Values estimated by a neural network:

ML-r2SCAN meta-GGA gives hexagonal La3(TeO6)(GaO3) [P6_3] (temp. 300 K) a ρc_v of 2.27 MJ/(m³ K). ML-r2SCAN meta-GGA predicts that rhombohedral MgCa2V2O8 [R-3] (temp. 300 K) has a ρc_v of 2.51 MJ/(m³ K). ML-r2SCAN meta-GGA predicts that orthorhombic Ag2ZnSiS4 [Pmn2_1] (temp. 300 K) has a ρc_v of 1.77 MJ/(m³ K). ML-r2SCAN+rVV10 predicts that orthorhombic scandium(III) telluride [Imm2] (temp. 300 K) has a ρc_v of 1.30 MJ/(m³ K).